the Tl3Hf/a-HfO2 interface was studied in ML-r2SCAN (remark: a learned potential made the glass; this method failed a lab check), where its effective work function (EWF) equals 3.59 eV.